Surrogate-model predictions

When the In (101)/Ti-terminated TiB2 (0001) interface is calculated with ML-predicted r2SCAN+rVV10 (remark: this method has passed no lab check, and failed one on pairs that react), the work of separation is 3.38 J/m².

When a cubic MgCu2 (100)/tetragonal PtS (101) stack is calculated with ML-predicted r2SCAN+rVV10 (remark: this method failed a lab check: work of separation), the work of separation is 2.29 J/m².

When Im-3m K(100) on Pnma MoO3(100) is calculated with ML-predicted r2SCAN+rVV10 (remark: this method failed a lab check: work of separation), the work of separation is 2.57 J/m².

When a tetragonal SrGa4 (101)/cubic HfIr3 (100) stack is calculated with ML-predicted r2SCAN+rVV10, the work of separation is 4.28 J/m².

When a tetragonal Cu2S (100)/tetragonal CuInS2 (110) stack is calculated with ML-predicted r2SCAN+rVV10, the work of separation is 0.66 J/m².

When a tetragonal ZrH2 (101)/orthorhombic Y3Ge5 (001) stack is calculated with ML-predicted r2SCAN+rVV10, the work of separation is 2.04 J/m².

We ran ML-predicted r2SCAN+rVV10 on I4/mmm Pt2Si(101) on I-42d AgAlSe2(110) (remark: this method failed a lab check: work of separation) and found that its work of separation is 1.27 J/m².

We ran ML-predicted r2SCAN+rVV10 on the Pd (111)/quartz-type GeO2 (0001) interface (remark: this method failed a lab check: a work of adhesion's change between two substrates) and found that its work of separation is 0.59 J/m².